Task: estimate the ML-r2SCAN shifted to the HSE06 gap result for FeMnOC (Pmc21).
Answer: efficiency of an ideal solar cell 0.5 μm thick by direct absorption 23 %

Q: What does ML-r2SCAN shifted to the HSE06 gap give for trigonal RaSr7Ta2Nb14O48 (P-31m, no. 162)?
A: The efficiency of an ideal solar cell 0.5 μm thick by direct absorption is 0 %.

Task: estimate the ML-r2SCAN+rVV10 shifted to the HSE06 gap result for orthorhombic CaInPO (Pmc21, no. 26).
Answer: efficiency of an ideal solar cell 0.5 μm thick by direct absorption 19 %

Q: What does ML-r2SCAN shifted to the HSE06 gap give for monoclinic K2AlP3O10 (P21/c, no. 14)?
A: The efficiency of an ideal solar cell 0.5 μm thick by direct absorption is 0 %.

Task: estimate the ML-r2SCAN shifted to the HSE06 gap result for Dy2HfS5 (Pnma).
Answer: efficiency of an ideal solar cell 0.5 μm thick by direct absorption 10 %

Q: What does ML-r2SCAN+U+rVV10 shifted to the HSE06 gap give for tetragonal LiCoBr4 (I-4, no. 82)?
A: The efficiency of an ideal solar cell 0.5 μm thick by direct absorption is 18 %.

Q: What does ML-r2SCAN+rVV10 shifted to the HSE06 gap give for monoclinic C11H17BrO (C2, no. 5)?
A: The efficiency of an ideal solar cell 0.5 μm thick by direct absorption is 0 %.

Q: What does ML-r2SCAN+rVV10 shifted to the HSE06 gap give for orthorhombic Rb4ThAg4Te3Se3 (P212121, no. 19)?
A: The efficiency of an ideal solar cell 0.5 μm thick by direct absorption is 17 %.

Q: What does ML-r2SCAN shifted to the HSE06 gap give for trigonal NaCrP2S7 (P3, no. 143)?
A: The efficiency of an ideal solar cell 0.5 μm thick by direct absorption is 5 %.

Q: What does ML-r2SCAN+U shifted to the HSE06 gap give for rhombohedral Ba2MnAl6O12 (R-3, no. 148)?
A: The efficiency of an ideal solar cell 0.5 μm thick by direct absorption is 0 %.

Q: What does ML-r2SCAN shifted to the HSE06 gap with spin–orbit coupling give for orthorhombic Rb2SnMo2O8 (P212121, no. 19)?
A: The efficiency of an ideal solar cell 0.5 μm thick by direct absorption is 0 %.

Q: What does ML-r2SCAN+U shifted to the HSE06 gap give for Mn6Fe5AgW2O17 (C2)?
A: The efficiency of an ideal solar cell 0.5 μm thick by direct absorption is 15 %.